According to ML-PBEsol + spin-orbit coupling, hexagonal vanadium monotelluride (P6̄, No. 174) has an electrical resistivity at 300 K of 140 μΩ·cm.

According to ML-r2SCAN meta-GGA, the 6H-SiC(0001̄)/V₃Rh interface has an interfacial energy of 1.8 J/m^2.

According to ML-r2SCAN+rVV10, monolayer ZrS2 on 1T-TaS2 has an unrelaxed separation energy per unit area of 0.3 J/m^2.

At the ML-r2SCAN+rVV10 level, a stack of two MnSeS monolayers (remark: this method failed a lab check) shows a work of adhesion (Wad) of 0.31 J/m^2.

At the ML-r2SCAN meta-GGA level, tetragonal EuCd₁₁ (I4₁/amd, No. 141) shows an estimated band-gap energy of 0.0 eV.

At the ML-HSE06 + spin-orbit coupling level, Si0.875Ge0.125/Si0.59375Ge0.40625 on Si0.90625Ge0.09375(001) (remark: this method failed a lab check) shows a conduction band offset of the second layer with respect to the first layer of 0.1 eV.

At the ML-r2SCAN+rVV10 level, R3̄m RbLaO₂(0001) grown on I4/m Nb₂₁S₈(100) (remark: this method failed a lab check) shows an ideal work of separation (W_sep) of 0.3 J/m^2.

At the ML-r2SCAN meta-GGA level, O-doped Cu at 900 K shows a Gibbs energy of GB segregation of -0.8 eV.